{"formula": "LaCuTeS", "sg": "P21/c", "case": "Mg on La's site", "xc": "ML-DFT-HSE06", "remark": "further charges may be stable", "transition level above valence band (0/-1) [eV]": 0.0}